HfRuGe in P-62m, #189
functional: ML-DFT (r2SCAN)
L* value: 75.1

Fr2RbScCl6 in Fm-3m, #225
functional: ML-r2SCAN+rVV10
valence-band separation Ev1 − Ev2: 0.000 eV

Ba3Ge2C6N3 in P-3, #147
functional: ML-DFT (r2SCAN)
elastic modulus c44: 14.4 GPa

CsC8 in Fddd, #70
functional: ML-DFT (r2SCAN)
reflectance at the dip: 4.2 %